P-4m2 Si3Ge(110) [diamond structure (100)] on Cmme Pb2OClF(010) by ML-r2SCAN+rVV10 with HSE06 band edges => barrier height for holes going from the film to the substrate 2.22 eV
Ca₀.₅Pb₀.₅Zr₀.₅Hf₀.₅O₃/KTaO₃ heterostructure grown on SrHfO₃(001) by an ML model of a dielectric-dependent hybrid + SOC (remark: this method failed a lab check) => barrier height for holes going from the first layer to the second layer 0.82 eV
amorphous Te65Ge35 oxide by ML-r2SCAN+rVV10 (remark: a learned potential made the glass) => E-modulus 49.6 GPa
MgSe₁₋ₓTeₓ (x = 0.25)/MgSe₁₋ₓTeₓ (x = 0.1875) heterostructure grown on ZnTe(001) by ML-HSE06 + SOC (remark: this method failed a lab check) => barrier height for electrons going from the first layer to the second layer -0.03 eV
monolayer PdSe2 on TaS2 by ML-r2SCAN+rVV10 with HSE06 band edges (remark: this method failed a lab check) => n-SBH 1.82 eV
rock-salt NdSb(100)/hexagonal CdSe(10-10) by ML-r2SCAN+rVV10 with HSE06 band edges (remark: this method failed a lab check; 4f levels left out) => n-SBH 0.12 eV
glassy Ge₂₃As₉Sb₂₀Se₄₈ (at.%) by ML-r2SCAN+D3 (remark: a learned potential made the glass) => ΔE_f -0.09 eV atom⁻¹
monolayer HfS2 on Nb(110) by ML-r2SCAN+rVV10 with HSE06 band edges (remark: this method failed a lab check) => n-SBH 0.44 eV
Sr-Y-In compound SrY₂In₂ (Ama2) by ML-r2SCAN => rigidity modulus 24.4 GPa
dysprosium nickel tin silicide (Dy₂NiSn₃Si₄) (P-4m2) by ML-r2SCAN => ρ(300 K) 31.2 μΩ-cm
bismuth magnesium oxide (Bi₂Mg₈O₁₁) (P1) by ML-HSE06 => electronic contribution to the dielectric constant 3.97
Y-Mg-Co-Cu compound YMg₄CoCu (P2/m) by ML-r2SCAN => ΔH_f -0.02 eV atom⁻¹
cubic BaTe(100) with a SiC(110) (F-43m) overlayer, coincidence cell 2 by ML-r2SCAN+rVV10 (remark: this method failed a lab check) => work of separation 0.84 J m⁻²
tetragonal Ga₂AsP(100) [zincblende (110)] on rhombohedral FeBO₃(10-14) by ML-r2SCAN+rVV10 with HSE06 band edges => barrier height for holes going from the film to the substrate 2.61 eV
cubic Na₂S(111) on rhombohedral AgScO₂(01-12) by ML-r2SCAN+rVV10 with HSE06 band edges => barrier height for holes going from the film to the substrate 0.23 eV
amorphous As52In42La6 oxide by ML-r2SCAN (remark: a learned potential made the glass) => static dielectric constant ε_0 12.5